| compound | symmetry | case | method | result |
|---|---|---|---|---|
| PbLa3O6 | No. 148 | (0001) slab, from the bulk band edges | ML-DFT (r2SCAN) | E_vac − E_VBM 3.96 eV |
| Ni6AsSe2 | No. 189 | - | ML-hybrid DFT (HSE06) | predicted bandgap energy 0.00 eV |